Machine-learning estimates, not calculations

Formula & Functional & Remark & Interfacial work of separation [J/m^2] \\
\hline
cubic LiZn (110)/tetragonal InGaAs2 (100) [zincblende (110)] junction & surrogate r²SCAN+rVV10 & this method failed a lab check: work of separation & 1.7 \\
tetragonal Nb5Te4 (110)/trigonal HfSe2 (0001) junction & surrogate r²SCAN+rVV10 & this method failed a lab check: work of separation & 0.3 \\
Fd-3m Ti2C(111) on Fd-3m LaRu2(111) & surrogate r²SCAN+rVV10 & - & 3 \\
PuBr3-type DyCl3 (010)/cubic CdS (110) junction & surrogate r²SCAN+rVV10 & - & 0.2 \\
tetragonal CuGaS2 (101)/tetragonal InGaAs2 (112) [zincblende (110)] junction & surrogate r²SCAN+rVV10 & - & 0.8 \\
orthorhombic IrGe (011)/D03-ordered Fe3Al (100) junction & surrogate r²SCAN+rVV10 & - & 3.8 \\
cubic C (111)/cubic CuI (111)B junction & surrogate r²SCAN+rVV10 & - & 0.9 \\
hexagonal Nb3S4 (10-10)/cubic Cu3Au (110) junction & surrogate r²SCAN+rVV10 & - & 1.9 \\
cubic YH2 (111)/hexagonal MoSe2 (0001) junction & surrogate r²SCAN+rVV10 & this method failed a lab check: work of separation & 0.7 \\
Pm-3m CoAl(110) on Amm2 KNbO3(010) & surrogate r²SCAN+rVV10 & this method failed a lab check: work of separation & 1.1 \\
cubic ZrOS (110)/orthorhombic PtO2 (100) junction & surrogate r²SCAN+rVV10 & - & 2 \\
I4/mcm Hf2Ge(101) on P21212 Pd7Se4(010) & surrogate r²SCAN+rVV10 & - & 3.7 \\
tetragonal TaAs (101)/cubic PbS (100) junction & surrogate r²SCAN+rVV10 & this method failed a lab check: work of separation & 1.1 \\
CaCu5-type ThIr5 (10-10)/body-centered cubic W (111) junction & surrogate r²SCAN+rVV10 & - & 5.4 \\
Ag (111) coating on scheelite-structured CaWO4 (112) & surrogate r²SCAN+rVV10 & this method failed a lab check: a work of adhesion's change between two substrates & 0.6 \\
face-centered cubic Rh (110)/cubic KCl (110) junction & surrogate r²SCAN+rVV10 & this method failed a lab check: work of separation & 0.7 \\
Pm-3m NbIr3(100) on I-42d CuInS2(110) & surrogate r²SCAN+rVV10 & this method failed a lab check: work of separation & 2.6 \\
B2 NdCd (110)/cubic Cu3TaSe4 (110) junction & surrogate r²SCAN+rVV10 & this method failed a lab check: work of separation & 1.6 \\
chalcopyrite MgGeAs2 (100)/tetragonal BaTiO3 (100) junction & surrogate r²SCAN+rVV10 & - & 1.4 \\
Cmce LaOS(110) on I4/mmm Bi2O2Te(112) & surrogate r²SCAN+rVV10 & - & 1.7 \\
cubic YB12 (110)/cubic Li2Se (110) junction & surrogate r²SCAN+rVV10 & this method failed a lab check: work of separation & 1.3 \\
hexagonal NiAs (10-11)/cubic HoTl (100) junction & surrogate r²SCAN+rVV10 & - & 3.5 \\
cubic PdCu3 (100)/CsCl-type TiRe (110) junction & surrogate r²SCAN+rVV10 & - & 4.2 \\
I-42d CuGaSe2(110) on F-43m AlP(110) & surrogate r²SCAN+rVV10 & - & 1.7 \\
cubic NiAl (110)/matlockite-type CaHBr (001) junction & surrogate r²SCAN+rVV10 & this method failed a lab check: work of separation & 0.2 \\
hexagonal Co (0001)/CaCu5-type YCo5 (10-10) junction & surrogate r²SCAN+rVV10 & - & 3.7 \\
orthorhombic Cu2GeTe3 (010)/B3 AlSb (110) junction & surrogate r²SCAN+rVV10 & this method failed a lab check: work of separation & 1.1 \\
orthorhombic RuB2 (100)/hexagonal LaGa2 (10-11) junction & surrogate r²SCAN+rVV10 & - & 2.5 \\
monoclinic HfS3 (001)/monoclinic BaBiO3 (010) junction & surrogate r²SCAN+rVV10 & - & 0.6 \\
Fm-3m NiO(100) on I4/mmm SrO2(001) & surrogate r²SCAN+rVV10 & - & 0.8 \\
P4/nmm Ta2Se(001) on Pbcn V2C(110) & surrogate r²SCAN+rVV10 & - & 2.2 \\
tetragonal MoB (001)/trigonal Ge2Sb2Te5 (0001) junction & surrogate r²SCAN+rVV10 & this method failed a lab check: work of separation & 1 \\